Machine-learning estimates for known or invented materials:

| compound | symmetry | system | method | remark | result |
|---|---|---|---|---|---|
| single-layer antimonene in contact with Ti(0001) | - | - | ML-r²SCAN+rVV10 with HSE06 band edges | this method failed a lab check | barrier height Φ_Bn 0.84 eV |
| SrSi7P10 | P1 | C on P's site, in the growth that favours it most | ML-r²SCAN with HSE06 band edges | further charges may be stable | ΔH_f (E_F = E_VBM + E_g/2) 1.55 eV |
| Zn2Sn2SbP3 | P2221 | neutral Sb vacancy, Sb-rich | ML-DFT (r2SCAN) | - | ΔE_f 1.68 eV |
| SrAgSnF7 | P-1 | - | ML-DFT (r2SCAN) | - | formation energy from the elements -2.89 eV per atom |
| single-layer SnO in contact with TiS2 | - | - | ML-r²SCAN+rVV10 | - | rigid work of separation 0.25 J m⁻² |
| C5H4BaN2O5 | P-1, no. 2 | (021) surface plane | ML-DFT (r2SCAN) | - | ΔE_ads(CO) at the r²SCAN level -0.34 eV |
| ScNi2Ga contact on InGaAs2(110) | - | - | ML-r²SCAN with HSE06 band edges | this method failed a lab check | barrier height Φ_Bn -0.32 eV |
| Fm-3m KF(100) on I-42d ZnSnP2(110) | - | - | ML-r²SCAN+rVV10 with HSE06 band edges | - | valence band offset ΔE_v (positive if lower in the substrate) -4.02 eV |
| cesium mercury arsenide Cs4HgAs2 | R-3m, no. 166 | 300 K | ML-r²SCAN+rVV10 | - | isotope-pure lattice thermal conductivity (LTC) 0.57 W/m-K |
| ZnSbAsO4 | Pbam | - | ML-hybrid DFT (HSE06) | - | estimated energy band gap 4.20 eV |
| SnKRbSeS2 | P-1, no. 2 | (12-2) surface plane, from the bulk band edges | ML-r²SCAN+rVV10 | - | ionization energy 5.05 eV |
| LaAuPd2Ge | I4mm | - | ML-DFT (r2SCAN) | - | ω_p 4.69 eV |
| Sm3PO7 | Amm2, no. 38 | 300 K | ML-DFT (r2SCAN) | - | isotope-pure lattice thermal conductivity (LTC) 2.77 W/m-K |
| Cu(001) on an InTaO4(−111) substrate | - | - | ML-r²SCAN+rVV10 | this method failed a lab check | work of interfacial separation per unit area 1.26 J m⁻² |
| aluminum silicide AlSi6 | I41/amd, no. 141 | (100) surface plane | ML-r²SCAN+rVV10 | - | surface energy 1.21 J m⁻² |
| SrPd3Ge | Imma | - | ML-DFT (r2SCAN) | - | formation energy from the elements -0.65 eV per atom |